Estimated by a model fitted to DFT

{"compound": "tetragonal AlInP2(001) [zincblende (100)]/cubic IrP3(100)", "method": "estimated r2SCAN+rVV10", "work of separation [J/m²]": 1.4}